Output of a DFT surrogate for materials that may not exist

Crystal & Symmetry & Theory & Plasma energy ħω_p [eV] \\
\hline
titanium chromium gallium carbide (TiCr2GaC2) & No. 164 & ML-r2SCAN & 2.29 \\
Ni10GaB3 & Fm-3m & ML-r2SCAN & 2.72 \\